Estimates, from a fitted model

compound | ML-estimated direct gap [eV]
MgTi4Pt3O12 | 1.7
Al₄As₁₀GaIn₅ | 1.5
TlAl₀.₈₅Ga₀.₁₅Mo₂O₈ | 4.5
Li₂MgGe | 1.1
Sb₄Os₃Se₂ | 1.0
NdYMoN₄ | 2.5
DySBr (P2₁/c, No. 14) | 3.7
InSI | 3.0
Sr₃Ag₂Sn₂Se₈ | 1.8
NbAg3S4 | 2.9
Ca₅Hf₄S₁₃ | 2.4
YCu₂O₄ (R-3m, No. 166) | 1.4
Gd₀.₇Y₀.₃ScO₃ (Pnma, No. 62) | 6.0
Sr₂GdNbO₆ | 4.8